Estimates, from a fitted model

For each compound: ML-estimated shear modulus [gigapascals]; ML-estimated bulk modulus [GPa]
Ta₀.₄V₀.₆ | 48.7 186
Na₂Be₃SnAs₄ [P3̄m1] | 27.7 47.1
As₂CaEu₂ | 30.4 46.7
NbBV | 169 237
Nd₂Te₂O₉ | 58 126
Zn₂Si₂SbP₃ | 48.1 83
NdP₂ | 45.1 76
NaEuGaSe₃ | 16.6 32.3